The following values are all machine-learning estimates of the named functional's results, rather than calculations or measurements. Some random noise has been added.

Method: ML-estimated HSE06; property: binding energy (positive if they attract) (between neutral defects); structure: the (V$_{N}$–Sn$_{Si}$) defect complex in β-Si$_{3}$N$_{4}$; value: 2.9 eV.
In this work, the binding energy (energy released on pairing) for neutral pair from neutral constituents for the (Sr_{Si}–Cu_{Zr}) defect complex in O4SiZr (I41/amd) at the ML-estimated HSE06 level is 2.1 eV.
For the Bi–C complex (Bi<sub>P</sub>–C<sub>In</sub>) in ZB indium(III) phosphide, ML-estimated HSE06 gives the association energy (neutral defects, positive means attraction) as about 0.85 eV.
[ML-estimated HSE06] The binding energy of the complex (neutral defects, positive if bound) for the complex formed by Au at an interstitial site and C on the Ga site in zinc-blende GaAs is about 1.33 eV.
The ML-estimated HSE06 result for the binding energy (positive if they attract) (between neutral defects) of a complex of a scandium interstitial defect and lanthanum incorporated on the tungsten sublattice in 2H-tungsten diselenide (P63/mmc, #194) is 2.0 eV.
The ML-estimated HSE06 result for the binding energy of the complex for neutral defects (> 0 is attractive) of Ag on In's site next to N on P's site in zinc-blende InP (F-43m) is 0.2 eV.
What does ML-estimated HSE06 give for the binding energy (positive if they attract) (between neutral defects) of interstitial F next to interstitial Sc in alpha-SnO (P4/nmm)? 1.4 eV.
For the titanium–carbon complex (Ti_{i}–C_{i}) in 3C-carborundum (F-43m), the Eb (energy released on pairing) for neutral pair from neutral constituents expected from ML-estimated HSE06 is about 2.0 eV.
The predicted association energy for neutral pair from neutral constituents (> 0 is attractive) for N on S's site next to interstitial B in 2H-MoS2 (P63/mmc), using ML-estimated HSE06, is 2.6 eV.
The pair binding energy (> 0 is attractive) for neutral defects obtained with ML-estimated HSE06 for interstitial Cl next to interstitial S in rutile GeO2 (P42/mnm) is 0.89 eV.
[ML-estimated HSE06] The E_b (energy cost of separating the pair) for neutral pair from neutral constituents for a nearest-neighbor Y_B–Ptᵢ pair in cubic BAs (No. 216) is about 2.3 eV.
Checked the ML-estimated HSE06 complex binding energy (energy cost of separating the pair) for neutral defects for interstitial Pd next to interstitial Zr in alpha-SnO (P4/nmm) and got 0.6 eV.
Note that the ML-estimated HSE06 binding energy (energy released when two neutral defects form a neutral pair) for single-layer MoTe$_2$ with an adsorbed Nb atom sitting right next to one Nb atom adsorbed on the sheet is about 2.1 eV.
The predicted pairing energy (positive = bound) for neutral defects for a Ti–Bi defect pair (Ti_i–Bi_O) in ordered Hf0.5Zr0.5O2 (Pc, no. 7, compositionally ordered alloy), using ML-estimated HSE06, is 2.7 eV.
The pairing energy (isolated neutral defects minus neutral pair, positive if bound) obtained with ML-estimated HSE06 for a single Sb atom replacing S in the first coordination shell of an added N atom on top of the layer in single-layer MoS$_2$ is 1.33 eV.
